To the reader: each result here is what a machine-learned model estimates the named functional would give, not a calculation or measurement. Some random noise has been added.

The surrogate HSE06 pair binding energy (energy of the isolated neutral defects minus that of the neutral pair) for P substituting for Ga paired with the C_Ga substitutional defect at nearest-neighbour distance in InGaAs2 (P-4m2) is 0.73 eV.
The surrogate HSE06 result for the defect binding energy (pair and separate parts all uncharged, positive means bound) of the Sb_O substitutional defect next to the Mo-on-Zr substitution in monoclinic ZrO2 is 1.01 eV.
We consider the nearest-neighbour pair of the Ta_i defect and one Mg atom in place of a host B atom in BN (P63/mmc), for which the surrogate HSE06 binding energy (cost of moving the two defects far apart, all species neutral) is 5.0 eV.
What does surrogate HSE06 give for the complex binding energy (sum of the two neutral formation energies minus that of the neutral pair) of the Re_Si substitutional defect immediately neighbouring substitutional Ga on the Si site in α-quartz SiO2? 2.6 eV.
Result for the first-neighbour pair formed by Pd substituting for Te and the Mo monovacancy in monolayer MoTe2, surrogate HSE06 level, neutral-state binding energy: 1.85 eV.
If surrogate HSE06 is used for substitutional N on the O site immediately neighbouring the Co_i defect in HfO2 (Pca21), the resulting neutral-pair binding energy is 4.59 eV.
Surrogate HSE06 | the Si-on-Ga substitution as a nearest neighbour of one Pd atom in place of a host Ga atom in zinc-blende GaSb (remark: all defects neutral) | binding energy | 0.4 eV
Based on surrogate HSE06, the pairwise binding energy for H at an interstitial site in the first coordination shell of an interstitial Mo atom in 3C-SiC (remark: all defects neutral) is estimated at 2.0 eV.
[surrogate HSE06] The complex binding energy (sum of the two neutral formation energies minus that of the neutral pair) for one N atom in place of a host As atom with the O_i defect as its nearest neighbour in zinc-blende GaAs is about 0.56 eV.
If surrogate HSE06 is used for a pair of adjacent defects in bixbyite In2O3 comprising the Cu interstitial and an interstitial Pd atom, the resulting neutral binding energy (referenced to the two isolated neutral defects, positive if pairing is favoured) is 0.76 eV.
Note that the surrogate HSE06 binding energy (cost of moving the two defects far apart, all species neutral) for hafnon, HfSiO4 containing substitutional Mn on the Si site and interstitial Ti as nearest neighbours is about 7.1 eV.
Our surrogate HSE06 estimate of the binding energy (drop in energy from two distant neutral defects to one neutral pair) for the Zn_i defect in the first coordination shell of an interstitial Ni atom in zinc-blende GaSb is 1.0 eV.
For the neutral complex binding energy of a defect pair in orthorhombic Si2N2O with Te substituting for O next to the Se_O substitutional defect, surrogate HSE06 yields -0.4 eV.
For the pair binding strength (energy by which the neutral pair lies below its separate neutral constituents) of a vacancy on the S sublattice paired with the Sc interstitial at nearest-neighbour distance in bulk 2H-MoS2, surrogate HSE06 yields 2.11 eV.
For Re occupying one In site next to the Hf interstitial in InP, the pair stabilization energy (energy saved by combining two neutral defects into a neutral complex) expected from surrogate HSE06 is 1.27 eV.
Modelling one Sb atom in place of a host O atom as a nearest neighbour of interstitial vanadium in La2O3 (P-3m1) with surrogate HSE06, one finds that the neutral-pair binding energy (positive when the pair is more stable than its separate neutral parts) is 3.5 eV.
For the neutral-pair binding energy (positive when the pair is more stable than its separate neutral parts) for a single Ni adatom immediately neighbouring one Mo atom adsorbed on the sheet in monolayer MoTe2, the surrogate HSE06 value is about 2.3 eV.
